Estimates only: a machine-learned model predicted what each named method would give, and no value below is a calculation or measurement. Some random noise has been added.

The dopant segregation energy (positive if the dopant prefers the semiconductor interior to every interface site) for interstitial Cl where Sr5Si3 meets SiGe(001) (remark: an idealized interface), according to surrogate r2SCAN meta-GGA, is -5.8 eV.
Result for substitutional C on the Si site at the silicon(001) face beneath a layer of Pt2Sn3 (remark: an idealized interface), surrogate r2SCAN meta-GGA level, segregation energy (minimum dopant energy over interface sites minus its energy within the semiconductor): -0.2 eV.
Note on HfGe on silicon(110) with one Al atom in place of a host Si atom at the interface (remark: an idealized interface): interfacial dopant segregation energy with surrogate r2SCAN meta-GGA is -1.3 eV.
For reference, the surrogate r2SCAN meta-GGA interfacial dopant segregation energy for the amorphous Tm0.9Zn0.1O1.45/germanium(001) heterointerface hosting Sn on a host lattice site (remark: an idealized interface; a learned potential made the glass) is about -0.4 eV.
